Formula & Space group & System & Theory & Remark & Result \\
\hline
CaInAs & No. 63 & - & ML-vdW-DF-cx & - & formation energy -0.77 eV per atom \\
Rb3Sr4LiSe6(20-1) & No. 12 & - & ML-r2SCAN+rVV10 & - & ionization potential 3.87 eV \\
Zr6CuMg(100) & No. 200 & - & ML-r2SCAN meta-GGA & - & surface energy 1.65 J/m² \\
Rb2CrSe3 & No. 12 & - & ML-r2SCAN+rVV10 & - & estimated band gap 0.34 eV \\
I41/a ZrGeO4(001) on P-3m1 Lu2O3(0001) & - & - & ML-r2SCAN+rVV10 with HSE06 band edges & - & valence offset (film less substrate) -1.22 eV \\
Sr3P6O6N8 & No. 147 & - & ML-HSE06 hybrid DFT & - & electronic permittivity 3.39 \\
Al0.75Ga0.25Sb/GaSb on InAs(001) & - & - & ML-HSE06 with spin–orbit coupling & this method failed a lab check & hole barrier from the first layer into the second -0.33 eV \\
Cd2SeS & No. 115 & Se self-interstitial & ML-HSE06 hybrid DFT & further charges may be stable & transition level above valence band (+1/0) 0.45 eV \\
Ho2Ni2Cd3 & Im-3 & - & ML-r2SCAN meta-GGA & - & resistivity at 300 K 27.0 μΩ cm \\
CaZr12Sn4P14 & No. 5 & - & ML-HSE06 hybrid DFT & - & estimated band gap 0.00 eV \\
Ge20Zn6Ag6S68 glass & - & - & ML-r2SCAN with HSE06's shift & a learned potential made the glass; this method failed a lab check & estimated Tauc gap 2.06 eV \\
KIn5S8 & C2/m & neutral S vacancy, S-rich & ML-r2SCAN meta-GGA & - & formation energy 2.15 eV \\
Li2Ca9Ti4Fe7O28 & No. 1 & - & ML-r2SCAN+U & - & mean electron effective mass 2.46 electron masses \\
CaZn8Se16 & No. 51 & temp. 300 K & ML-r2SCAN+rVV10 & - & isotopically pure lattice thermal conductivity 1.16 W/(m K) \\
Fr3ScS3 & No. 12 & - & ML-r2SCAN+rVV10 & - & formation energy -1.66 eV per atom \\
In0.4375Ga0.5625As/Ge on Ge(110) & - & - & ML-HSE06 with spin–orbit coupling & this method failed a lab check & electron barrier from the first layer into the second 0.23 eV \\